bilayer NbYTe2 | ML-r2SCAN+rVV10 (remark: this method failed a lab check) | W_sep 0.400 J m-2
bilayer CoBi2O3Br2 | ML-r2SCAN+rVV10 (remark: this method failed a lab check) | W_sep 0.312 J m-2
bilayer Zr5As2S4 | ML-r2SCAN+rVV10 (remark: this method failed a lab check) | W_sep 0.378 J m-2
bilayer TiOCl | ML-r2SCAN+rVV10 (remark: this method failed a lab check) | W_sep 0.223 J m-2